Machine-learning estimates for possibly hypothetical materials (not simulated directly)

Crystal & Space group & Theory & ε$_{2}$^inter(3 eV) \\
\hline
Ni$_{7}$B$_{3}$ & P6$_{3}$mc & ML-r2SCAN & 10.8 \\